Estimates, from a fitted model

For each compound: ML-estimated θ_D [K]; ML-estimated melting point [K]
terbium bismuth oxide (Tb₉Bi₅O₅) is 199 2012
Ca₀.₈Ba₀.₂Co₁.₅₈₈Ni₀.₃₀₂As₂ is 280 1351
Cu₄GeS₄ is 314 1158
TiB₂Pt₂C is 368 1893
hafnium vanadium titanium carbide (Hf₀.₉₇V₀.₀₃Ti₂C₄) is 670 2715
CeSi₇Ir₃ is 421 1889
As2CeNi is 294 1620
magnesium manganese arsenide (MgMn₂As₂) is 300 1497
strontium magnesium phosphide (SrMg₂P₂) is 424 1838
Mg₂Nb intermetallic is 358 1320
SrSiNi₂ is 295 1398
TlLuNa₂Cl₈ is 149 679
YV₂Ga₂₀ intermetallic is 289 797
Ag₃CaSb₄Zr₃ is 259 1620
hexagonal praseodymium copper germanide (PrCuGe) [P6/mmm, hexagonal] is 296 1524
dysprosium nickel germanide (Dy₃Ni₂Ge₄) is 304 1588
Mn₂.₁₅Ir₅B₁.₅C₀.₅ is 298 1753
magnesium rhodium platinum silicide (MgRh₀.₀₈Pt₀.₉₂Si) is 323 1517
cubic SnHg₃ intermetallic [Pm3̄m, cubic] is 79.7 394
Hg₃ZrP₂I₂O₁₅ is 248 1029
Nd₄Ni₂Cd₀.₉₇Si₃.₉₆In₀.₀₄ is 313 1544
molybdenum phosphide (MoP₃) is 570 1599
CuSnIr2 is 265 1634
BaP is 223 1529
lanthanum selenide (LaSe₃) is 216 1384
La₃Bi₁₃Rh₄ intermetallic is 165 1115
molybdenum boride (Mo₃B) is 547 2480
Cu3RuO6 is 358 1172
LaAl5 is 416 1431